Estimates, from a fitted model

Columns: ML-estimated effective mass of electrons [free electron masses]; ML-estimated volume per atom [Å^3]
AgAl0.5Sc0.5S2 = 0.75, 20
Bi5F9 = 0.97, 16.6
cubic RbCl0.7I0.3 (Fm-3m, #225) = 0.429, 40
Dy2Ga7Sb5P4 = 0.149, 24
HgFe2S4 = 1.82, 21
Pr2P3In = 0.317, 24
Na0.08Ag0.92Br (Fm-3m) = 0.292, 25
LuGaZn3O6 = 0.307, 12.0